Machine-learning estimates, not calculations

monoclinic HfO2, V_O-K_i pair; ML-predicted HSE06; binding energy (positive if they attract) (Fermi level at mid-gap): 0 eV
4H-SiC, N at an interstitial site and Sc on the Si sublattice side by side; estimated HSE06; complex binding energy for total charge +2: 1.35 eV
bixbyite In2O3, S on O's site next to W on In's site; ML-HSE06; binding energy when E_F lies at the conduction band's bottom: -0.03 eV
α-Al2O3, complex of magnesium substituting for aluminum and substitutional tin on the aluminum sublattice; ML-HSE06; pair binding energy for a Fermi level at mid-gap: 0.57 eV
α-quartz SiO2, complex of O on the Si site and interstitial Cu; estimated HSE06; equilibrium binding energy at mid-gap: 2.77 eV
monoclinic ZrO2, In_Zr-H_i pair; ML-estimated HSE06; defect-pair binding energy for In_Zr(-1) + H_i(+1) → In_Zr–H_i(0): 0.46 eV
wurtzite AlN [P63mc], nearest-neighbor pair of tin substituting for aluminum and iron in place of one aluminum atom; ML-estimated HSE06; energy lowering upon pairing, Fe_Al(-1) + Sn_Al(+1) → Fe_Al–Sn_Al(0): 0.65 eV
zircon-type HfSiO4, Al on the Si sublattice as a nearest neighbour of the Cl-on-O substitution; ML-HSE06; fixed-charge binding energy for Al_Si(0) + Cl_O(+1) → Al_Si–Cl_O(+1): 0.94 eV
zinc-blende GaAs, I on the As site next to N on the As site; surrogate HSE06; binding energy for all-neutral constituents: 0.36 eV
wurtzite GaN, single O interstitial immediately neighbouring one C atom in place of a host Ga atom; estimated HSE06; reaction energy gain for C_Ga(+1) + O_i(0) → C_Ga–O_i(+1): 1.42 eV
β-Ga2O3 [C2/m], As_Ga-Si_Ga complex; estimated HSE06; binding energy in the neutral charge state: 0.11 eV
hexagonal La2O3 [P-3m1], complex of Ta substituting for La and Zn on the La site; ML-HSE06; binding energy with pair and constituents neutral: 4.06 eV
bulk 2H-WSe2, Mn_W substitution next to O at a Se site; ML-HSE06; binding energy (positive if they attract) (Mn_W(0) + O_Se(0) → Mn_W–O_Se(0)): 0.12 eV
germanium, extra, interstitial nickel atom beside gallium substituting for germanium; ML-predicted HSE06; Fermi-level-dependent binding energy at the conduction band's bottom: 0.11 eV
HfZrO4 [Pc], F on O's site next to O on Hf's site, an ordered alloy; ML-HSE06; energy lowering upon pairing, F_O(+1) + O_Hf(-1) → F_O–O_Hf(0): 0.92 eV
C [Fd-3m], In_C-S_C complex; ML-HSE06; reaction energy gain for In_C(-1) + S_C(+1) → In_C–S_C(0): 1.4 eV
silicon, Cl interstitial paired with the Li interstitial at nearest-neighbour distance; surrogate HSE06; Fermi-level-dependent binding energy at mid-gap: -0.04 eV